Estimated by a model fitted to DFT

With ML-predicted HSE06, we obtain for Mg on Zr's site next to interstitial C in monoclinic ZrO2 (remark: shallow levels aren't counted) a transition level above valence band (-1/-2) of 3.7 eV. With ML-predicted HSE06, we obtain for Re at a site normally held by B next to an interstitial Be atom in hexagonal BN (remark: shallow levels aren't counted) a ε(0/-1) − E_V of 4.71 eV. With ML-estimated HSE06, we obtain for the C_Hf substitutional defect directly beside Ba at a site normally held by Hf in polar orthorhombic HfO2 (remark: shallow levels aren't counted) a ε(-4/-6) above the valence band maximum of 5.42 eV. With estimated HSE06, we obtain for the Ta-on-Cu substitution immediately neighbouring the H interstitial in cuprite Cu2O (remark: shallow levels aren't counted) a transition level above valence band (+1/0) of 1.76 eV. With ML-predicted HSE06, we obtain for In on Y's site next to a vacancy of O in bixbyite Y2O3 (remark: shallow levels aren't counted) a transition level for +1/0 relative to the VBM of 3.62 eV. Calculations on the first-neighbour pair formed by the Mo-on-B substitution and the B monovacancy in zinc-blende BAs with ML-HSE06 (remark: shallow levels aren't counted) yield a ε(+2/+1) − E_V of 0.21 eV. With surrogate HSE06, we obtain for Zr substituting for Zn paired with interstitial Co in zinc-blende ZnSe [F-43m] (remark: shallow levels aren't counted) a E(+1/0) − E_VBM of 2.29 eV. Calculations on one As atom in place of a host N atom immediately neighbouring a single Be atom replacing Al in wurtzite AlN [P63mc] with estimated HSE06 (remark: shallow levels aren't counted) yield a E(+2/+1) − E_VBM of 0.98 eV. With ML-estimated HSE06, we obtain for the 1NN complex of a single Cr interstitial with Sb at a site normally held by Ge in rutile GeO2 (remark: shallow levels aren't counted) a +4/+3 level, VBM-referenced of 0.86 eV. With surrogate HSE06, we obtain for the nearest-neighbour configuration of Si at a site normally held by Zr and the C_O substitutional defect in HfZrO4 [Pc] (an ordered alloy) (remark: shallow levels aren't counted) a ε(+6/+4) referenced to the valence band edge of 2.23 eV. Calculations on the nearest-neighbour configuration of Ti on the Mo sublattice and an extra Li atom between lattice sites in bulk 2H-MoS2 with ML-HSE06 (remark: shallow levels aren't counted) yield a 0/-1 thermodynamic level (from VBM) of 0.19 eV. Calculations on the first-neighbour pair formed by a single C atom replacing Al and Re occupying one Al site in sapphire (Al2O3) with ML-estimated HSE06 (remark: shallow levels aren't counted) yield a -4/-5 charge-state transition energy above the VBM of 7.58 eV. Calculations on the nearest-neighbour configuration of S substituting for O and In occupying one O site in bixbyite In2O3 with ML-predicted HSE06 (remark: shallow levels aren't counted) yield a transition level for 0/-1 relative to the VBM of 2.34 eV. With ML-HSE06, we obtain for P on Zn's site next to Si on O's site in wurtzite ZnO [P63mc] (remark: shallow levels aren't counted) a +3/+1 level, VBM-referenced of 1.59 eV. With ML-HSE06, we obtain for Be at a Si site paired with C replacing a Si atom in β-Si3N4 (remark: shallow levels aren't counted) a transition level above valence band (0/-1) of 1.08 eV. Calculations on Mg on Si's site next to interstitial N in Si-I with estimated HSE06 (remark: shallow levels aren't counted) yield a transition level above valence band (0/-1) of 0.57 eV.